Surrogate-model predictions for materials that may not exist (not first-principles results)

Crystal, Space group, Method, Remark, Predicted bandgap energy [eV]
Ce2 S5 Zr1, "Pnma, orthorhombic", ML-HSE06, -, 1.74
Be2 O1 Se1, "P6_3mc, hexagonal", ML-HSE06, -, 4.49
SrMg7Be8Zn16Se32, P-42m, ML-HSEsol, -, 3.03
Bi1 In3 Nd2 O9, "P6_3cm, hexagonal", ML-HSE06, 4f levels left out, 3.29
Cs2NaEuCl6 double perovskite, -, ML-HSE06, -, 2.47
S1 Si1 Te1, "P2_1/c, monoclinic", ML-HSE06, -, 2.71
MgHf4O9, P-1, ML-HSE06, -, 5.84
Ca1 O3 Sn1, "Pnma, orthorhombic", ML-HSE06, -, 4.18